Machine-learning estimates, not calculations

- ZnSiO3(110) on cubic ZnS(110): ML-predicted r2SCAN+rVV10 work of separation per unit area 0.45 J m⁻²
- La2Pd2O5(100) on Ca2SnO4(010): ML-predicted r2SCAN+rVV10 work of separation per unit area 1.84 J m⁻²
- ZrH2(101) on Sr2Sn(001): ML-predicted r2SCAN+rVV10 (remark: this method failed a lab check: work of separation) work of separation per unit area 1.04 J m⁻²
- Nb2B3(010) on Hf(10-11): ML-predicted r2SCAN+rVV10 work of separation per unit area 4.49 J m⁻²
- PdHg(110) on NbGe2(0001): ML-predicted r2SCAN+rVV10 work of separation per unit area 2.37 J m⁻²
- Cs(111) on SrZn2As2(0001): ML-predicted r2SCAN+rVV10 (remark: this method failed a lab check: work of separation) work of separation per unit area 0.53 J m⁻²
- Ta2C(0001) on Ti3O(10-10): ML-predicted r2SCAN+rVV10 work of separation per unit area 4.22 J m⁻²
- YB6(110) on Ti3InN(111): ML-predicted r2SCAN+rVV10 work of separation per unit area 3.63 J m⁻²
- Pnma Ru4Si3(001) on Fm-3m ScSe(100): ML-predicted r2SCAN+rVV10 work of separation per unit area 2.4 J m⁻²
- Sb2Te(0001) on GaO2H(100): ML-predicted r2SCAN+rVV10 (remark: this method failed a lab check: work of separation) work of separation per unit area 0.24 J m⁻²
- ZrSiS(001) on cubic La(110): ML-predicted r2SCAN+rVV10 work of separation per unit area 1.83 J m⁻²
- ZrH2(101) on SrSn(010): ML-predicted r2SCAN+rVV10 work of separation per unit area 0.87 J m⁻²